# Properties predicted by machine learning (not calculations)

ML-r²SCAN run on Sc5Mn4Nb4Al5Ru2 in No. 36 finished: v_t = 3.3 km s⁻¹
ML-r²SCAN run on TmIr3 in No. 221 finished: v_t = 2.3 km s⁻¹